Machine-learning estimates, not calculations

Q: What does surrogate r2SCAN+rVV10 give for SnSe(010) (Cmcm)/cubic HfO2(111)?
A: The W_sep is 0.43 J/m^2.

Q: What does surrogate r2SCAN+rVV10 give for I41md NbAs(101) on Fdd2 Ba3P4(110) (remark: this method failed a lab check: work of separation)?
A: The W_sep is 1.76 J/m^2.

Q: What does surrogate r2SCAN+rVV10 give for P6/mmm LaZn5(0001) on Pm-3m SrHg(111)?
A: The W_sep is 2.04 J/m^2.

Task: estimate the surrogate r2SCAN+rVV10 result for V2AlC(0001)/YNi2(100).
Answer: W_sep 4.15 J/m^2

Task: estimate the surrogate r2SCAN+rVV10 result for P63/mmc Hf(0001) on P63/mmc Cd(10-10).
Answer: W_sep 2.77 J/m^2

Q: What does surrogate r2SCAN+rVV10 give for PtIn2(110)/NbTe4(100)?
A: The W_sep is 0.89 J/m^2.

Q: What does surrogate r2SCAN+rVV10 give for Sb2S3(101)/BaTe3(001)?
A: The W_sep is 0.39 J/m^2.

Task: estimate the surrogate r2SCAN+rVV10 result for SmSI(0001)/cubic C(111).
Answer: W_sep 0.51 J/m^2

Q: What does surrogate r2SCAN+rVV10 give for Fm-3m TaC(100) on Fm-3m PbSe(111) (remark: this method failed a lab check: work of separation)?
A: The W_sep is 0.65 J/m^2.

Task: estimate the surrogate r2SCAN+rVV10 result for Cd(0001) on Li2CO3(001) (zabuyelite structure) (remark: this method failed a lab check: a work of adhesion's change between two substrates).
Answer: W_sep 0.37 J/m^2

Q: What does surrogate r2SCAN+rVV10 give for Ba3MgNb2O9(01-11)/BaO(100)?
A: The W_sep is 2.7 J/m^2.

Q: What does surrogate r2SCAN+rVV10 give for HfTe2(0001)/YIr2(111)?
A: The W_sep is 1.71 J/m^2.

Q: What does surrogate r2SCAN+rVV10 give for Tc(0001)/TaB2(10-11)?
A: The W_sep is 4.1 J/m^2.

Task: estimate the surrogate r2SCAN+rVV10 result for TiSe2(0001)/Ta(111).
Answer: W_sep 2.32 J/m^2

Task: estimate the surrogate r2SCAN+rVV10 result for Yb(110)/LaRu2(100).
Answer: W_sep 2.41 J/m^2

Q: What does surrogate r2SCAN+rVV10 give for Pm-3m ScPd3(111) on I4/mcm Ta2B(211)?
A: The W_sep is 3.98 J/m^2.